Learned estimates of DFT results for possibly hypothetical materials:

Sr on AlGaN2(000-1) was studied in ML-r2SCAN with HSE06 band edges (remark: this method failed a lab check), where its n-SBH equals 2.66 eV.
A (21-31)-oriented surface of rhombohedral lanthanum yttrium oxide (LaYO3) (R-3) (from the bulk band edges) was studied in ML-HSE06, where its ionization potential (IP) equals 5.86 eV.
Fm-3m NaCl(110) on Pn-3m Ag2O(110) was studied in ML-r2SCAN+rVV10 (remark: this method failed a lab check), where its work of separation W_sep equals 0.80 J m⁻².
Within ML-r2SCAN, orthorhombic AuYOSe (Cmme) is found to have a formation enthalpy of -2.09 eV atom⁻¹.
Within ML-r2SCAN, hexagonal Sn5Y(10-11) (P6/mmm) is found to have a γ_surf of 0.45 J m⁻².
Within ML-r2SCAN+rVV10, rhombohedral NbGdO3 (R-3) (remark: without LO-TO splitting) is found to have a highest optical phonon frequency at Γ of 655 cm⁻¹.
the corundum-structured Ga2O3(11−20)–Ag(111) interface was studied in ML-r2SCAN+rVV10 with HSE06 band edges, where its n-SBH equals 0.59 eV.
Within ML-r2SCAN, amorphous gallium magnesium hafnium oxynitride (Ga0.94Mg0.03Hf0.03O1.018N0.321) (remark: a learned potential made the glass) is found to have a formation energy per atom (ΔE_f) of -1.89 eV atom⁻¹.
Within ML-r2SCAN, Mn2RhIr6 (C2/m) is found to have a rigidity modulus of 164 GPa.
orthorhombic TaAg2TlSe4 (Ama2) was studied in ML-r2SCAN, where its high-frequency dielectric constant ε_∞ (r2SCAN) equals 6.27.
Within ML-GW (G₀W₀@HSE06), hexagonal Sn7GeSe16 (P63mc) is found to have a predicted VBM–CBM gap of 1.15 eV.
Within ML-r2SCAN+rVV10 with HSE06 band edges, the R-3m CaCN2(01-12)/P42/mnm SnO2(100) heterojunction is found to have a VBO (CaCN2 − SnO2) of 2.08 eV.
Within ML-r2SCAN+rVV10 with HSE06 band edges, Pnma BaCO3(100) contacted by P63/mmc Ta3AlC2(0001) (remark: this method failed a lab check) is found to have an n-SBH of 2.17 eV.
HfN(100)/ML α-In2Se3 (octahedral In down) was studied in ML-r2SCAN+rVV10 with HSE06 band edges (remark: this method failed a lab check), where its n-SBH equals -0.43 eV.
amorphous W0.89B0.11 was studied in ML-r2SCAN (remark: a learned potential made the glass), where its mass density equals 16.65 g/cm3.
triclinic Cd3Na4K6Ge5Te17(001) (P-1) was studied in ML-r2SCAN+rVV10, where its γ_surf equals 0.28 J m⁻².